Throughout this document, values are a machine-learned model's estimates of what the named functional would produce, not calculations or measurements. Some random noise has been added.

For tin on the Te sublattice and the fluorine adatom side by side in 1L MoTe<sub>2</sub> (remark: all defects neutral), surrogate HSE06 gives the defect-defect binding energy as about 2.5 eV.
Within the surrogate HSE06 approximation, the pairing energy (> 0 is attractive) for neutral pair from neutral constituents for the complex formed by a vacant Mo site and B at an interstitial site (Va_Mo–B_i) in 2H-MoS2 takes the value about 4.39 eV.
The entry for the (Cd_Al + S_O) complex in theta-aluminum oxide records the surrogate HSE06 binding energy of the complex for neutral defects (> 0 is attractive) as 0.5 eV.
System: a defect pair of a substitutional vanadium dopant and a substitutional Co dopant in cubic C (Fd3̄m, #227); functional: surrogate HSE06; binding energy (positive if they attract) (between neutral defects): 4.6 eV.
The table lists the surrogate HSE06 E_bind for neutral pair from neutral constituents (positive = bound) for substitutional P on the Si site adjacent to substitutional vanadium on the Si site in zirconium orthosilicate (I4₁/amd) as 0.7 eV.
With the surrogate HSE06 functional, the pair binding energy for bromine occupying one Se site and lanthanum occupying one Mo site side by side in 1L MoSe<sub>2</sub> (remark: all defects neutral) works out to 2.4 eV.
For a nearest-neighbor Sb(S)–Cl(i) pair in 2H-WS2 (P6_3/mmc), the surrogate HSE06 complex binding energy (positive means attraction) for neutral defects is 0.3 eV.
Note on B on Si's site next to Te on C's site in 4H-SiC (P63mc): association energy (neutral pair from neutral constituents, positive = bound) with surrogate HSE06 is 4.7 eV.
Within surrogate HSE06, the association energy (neutral pair from neutral constituents, positive means attraction) for the Na–Zn complex (Na_i–Zn_i) in cubic zinc telluride comes to 1.0 eV.
In the case of a vacancy of Sc next to Br on O's site in cubic Sc2O3 (Ia-3), the binding energy of the complex for neutral pair from neutral constituents (isolated defects minus complex) from surrogate HSE06 is 6.34 eV.
For a pair made of a F-for-C substitution and a Nb-for-Si substitution (F_C–Nb_Si) in 3C-silicon carbide, the surrogate HSE06 binding energy of the complex (positive if bound) for neutral defects is 1.5 eV.
